Rough figures, taken from calculations and perturbed at random

* 4H-SiC (space group P63mc), Be on Si's site next to N on C's site: approximate hybrid DFT (HSE06) Eb for (Be_Si–N_C)^-1 formed from Be_Si^-2 + N_C^+1 (positive if bound) 1.92 eV